Predictions of a model fitted to DFT for real and hypothetical materials (not calculations)

Tl2Ag2GeS4 in C222, No. 21
functional: ML-r2SCAN+rVV10
average electron effective mass: 0.39 mₑ

strontium cadmium arsenide (Sr2Cd2As3) in C2/m, No. 12
functional: ML-r2SCAN+rVV10
average electron effective mass: 0.220 mₑ

strontium tin telluride (SrSnTe2) in R-3m, No. 166
functional: ML-r2SCAN+rVV10, without spin-orbit coupling, over all directions
average electron effective mass: 0.258 mₑ

Dy4Ge3S12 in R3c, No. 161
functional: ML-r²SCAN
average electron effective mass: 2.71 mₑ

Ba4B10BrO18F in P1, No. 1
functional: ML-r²SCAN
average electron effective mass: 0.63 mₑ

ordered Hg0.0625Zn0.9375O in Cm, No. 8
functional: ML-HSE06 with spin-orbit coupling where it matters, over all directions
average electron effective mass: 0.219 mₑ

CrWF6 in R-3
functional: ML-r2SCAN+U
average electron effective mass: 3.0 mₑ

strontium thallium cadmium bromide (SrTl6CdBr10) in C2/c, No. 15
functional: ML-r2SCAN+rVV10
average electron effective mass: 0.65 mₑ